Learned estimates of DFT results.

ML-r2SCAN meta-GGA predicts that the (010) surface of Li4SiF8 in Pnma has a specific surface energy of 0.38 J/m2. ML-r2SCAN and r2SCAN+rVV10 gives TbCsTe2 in P-421m an ion-clamped dielectric constant of 6.06. ML-r2SCAN meta-GGA gives a (111) slab of MgRuO3 in Pm-3m, #221 a work function Φ of 5.23 eV. ML-r2SCAN meta-GGA predicts that a (10-17) slab of NaTbSe2 in R-3m, #166 (remark: 4f levels left out) has an IP of 5.15 eV.